Machine-learning estimates, not calculations

| Formula | Case | Functional | Migration barrier [eV] |
|---|---|---|---|
| ZnTe | Au_i migration, q=+1 | ML-HSE06 hybrid DFT | 0.37 |